A fitted model's guesses for real and hypothetical materials.

According to ML-r2SCAN with HSE06 band edges, the interface between Zr2Si and AlGaN2 (000-1) (remark: this method failed a lab check) has a ΦBn of 1.62 eV.